Approximate values: calculated results with some random noise added.

When monolayer Mg(OH)2 stacked on monolayer ZrSSe (remark: unreliable, as it has next to no gap; this method failed a lab check: barrier for holes) is treated with approximate r²SCAN+rVV10 with HSE06 band edges, the valence-band offset (ZrSSe minus Mg(OH)2) is about -0.2 eV.
With exchange and correlation described by approximate r²SCAN+rVV10 with HSE06 band edges, the valence-band offset (ZrSe2 minus MoSSe) for MoSSe on ZrSe2 (remark: this method failed a lab check: barrier for holes) is about -0.1 eV.
The short answer is that the approximate r²SCAN+rVV10 with HSE06 band edges valence-band offset (BiTeCl minus SrFI) for monolayer SrFI stacked on monolayer BiTeCl (remark: this method failed a lab check: barrier for holes) is about -0.04 eV.
The approximate r²SCAN+rVV10 with HSE06 band edges functional places the valence-band offset (PtTeSe minus MoTeSe) for monolayer MoTeSe stacked on monolayer PtTeSe (remark: this method failed a lab check: barrier for holes) at about -0.2 eV.
The valence-band offset (SnS2 minus MoS2) obtained with approximate r²SCAN+rVV10 with HSE06 band edges for monolayer MoS2 stacked on monolayer SnS2 (remark: this method failed a lab check: barrier for holes) is about -1.2 eV.
The value we adopt for the approximate r²SCAN+rVV10 with HSE06 band edges valence-band offset (GaTe minus YOBr) of monolayer YOBr stacked on monolayer GaTe (remark: this method failed a lab check: barrier for holes) is 2.0 eV.
